Properties predicted by machine learning for known or invented materials (not simulated directly)

LiSrAl3N4 (P-1); ML-DFT-HSE06; predicted band gap 4.21 eV
MgCd₂Ge₆Te₆S₁₈ (No. 165); ML-DFT-HSE06; predicted band gap 1.41 eV
NdCo₂Al (No. 51); ML-DFT-HSE06 (remark: 4f levels left out); predicted band gap 0.00 eV
HfSc₂SnP₂ (No. 123); ML-HSE06 with spin-orbit coupling; predicted band gap 0.00 eV
SnHg₄Te₄PbSe₄ (No. 1); ML-DFT-HSE06; predicted band gap 0.58 eV
MgInMoF₆ (No. 74); ML-DFT-HSE06; predicted band gap 3.55 eV
Cu₂Cd₃Cl₈ (No. 12); ML-DFT-HSE06; predicted band gap 3.03 eV
C₁₀H₁₀Ag₃N₃Mo₁₂S₂ (No. 7); ML-DFT-HSE06; predicted band gap 0.00 eV
Al₄Cr₃Sb₃O₁₅ (No. 121); ML-DFT-HSE06; predicted band gap 2.44 eV
K₂CdSeS (No. 11); ML-DFT-HSE06; predicted band gap 2.49 eV
Ac₂₀Y₁₀Te₂₁Pd₃ (No. 12); ML-DFT-HSE06; predicted band gap 0.00 eV
La₁₃In₃Pt₂AuO₁₅ (No. 197); ML-DFT-HSE06; predicted band gap 0.00 eV
Nb₃Be₂B₂ (No. 71); ML-DFT-HSE06; predicted band gap 0.00 eV
Ba₂VCl₆ (No. 14); ML-DFT-HSE06; predicted band gap 4.34 eV
HInO₂ (No. 166); ML-GW (G0W0 from r²SCAN); predicted band gap 4.48 eV
Sr7Ag8Fe(AsO4)8 (P1); ML-DFT-HSE06; predicted band gap 2.14 eV